Estimates, from a fitted model

For each compound: ML-estimated thermal conductivity k [W/(m K)]; ML-estimated enthalpy of formation [eV per atom]; ML-estimated modulus of compression [GPa]
CsF0.95H0.05: 0.72 -2.81 23.9
Ba6CoBi2: 0.449 -0.58 21.2
P3Pd: 9.7 -0.33 115
MoSe1.26S0.74: 30.4 -0.87 49.6
F3P: 1.72 -2.43 5.1
SrGeSe2S: 0.88 -1.21 35.5
Cs3Ca3Mg3P5: 1.87 -0.99 30.6
zirconium nickel arsenide (ZrNiAs): 8.3 -0.98 150
Cu3S4Cl: 1.48 -0.35 61
Mg2Ge0.18Si0.82 (Fm-3m): 4.12 -0.25 55
BaCo(CO3)2: 2.50 -2.02 68
Cu0.4Cd0.6I2 (R-3m): 0.53 -0.56 17.3
Al0.71B0.29N: 19.6 -1.46 228
barium cesium phosphide (BaCsP): 0.76 -0.87 21.0
GdCuSeO: 2.04 -2.16 90
Na2ZrTeO6: 3.73 -2.32 138
F7H5Na2: 2.73 -2.09 18.0
YErLuFeSi4O14: 4.40 -3.28 162
SiGe6S3O5: 1.75 -1.20 29.4
C0.99Se0.01: 1071 0.01 373
scandium copper oxide (Sc2CuO4): 7.1 -2.99 161
AgCrGeS4: 0.74 -0.57 60
samarium gadolinium oxide (Sm1.6Gd0.4O3): 2.48 -3.78 141
aluminum hydride (Al6H): 87 0.00 69
Na5Ga12SiAs3P12: 2.35 -0.47 56
ordered InP0.125As0.875: 10.2 -0.31 60
lithium yttrium erbium fluoride (LiY0.9Er0.1F4): 4.74 -4.06 81
Li2YbLuF8: 2.86 -3.96 80
LiAl2Ag3O5: 4.16 -1.98 139
iron bismuth bromide (FeBiBr6): 0.71 -0.70 13.8
K3Lu5GeW6O29: 2.23 -2.77 112
cesium sodium iodide (CsNa2I3): 0.67 -1.58 13.2